Surrogate-model predictions

{"compound": "monoclinic hafnia", "system": "Cu interstitial complexed with a C-on-Hf substitution (Cuᵢ–C_Hf)", "method": "surrogate HSE", "pair binding energy (positive = bound) for neutral pair from neutral constituents [eV]": 2.96}